Surrogate-model predictions for real and hypothetical materials.

Calculations on the (1-11) surface of UEu3O6 in R-3 with ML-r²SCAN yield a r²SCAN ΔE_ads(O) of -0.14 eV.

With ML-r²SCAN, we obtain for Ga3BeGeN5 in C2221 an incompressibility of 198 GPa.

Calculations on Cu(111) on KBr(110) (rock salt structure) with ML-r²SCAN+rVV10 with HSE06 band edges yield an n-type Schottky barrier of 2.30 eV.

With ML-HSE06 with spin-orbit coupling where it matters, over all directions, we obtain for MgRa2TeO6 in Fm-3m a me* of 0.33 m_0.

With ML-r²SCAN, we obtain for the (401) surface of PdBaSi in P213 an E_vac − EF of 3.01 eV.

With ML-r²SCAN, we obtain for glassy La31.6Nb6O62.4 (remark: a learned potential made the glass) an εs of 26.1.

Calculations on Zr2Sr3O9 in P-1 with ML-HSE06 yield a predicted band gap Eg of 4.89 eV.

With ML-r²SCAN+rVV10, we obtain for Fm-3m LiF(100) on Cmcm TiSi2(010) (remark: this method failed a lab check) a work of separation (WoS) of 0.76 J/m2.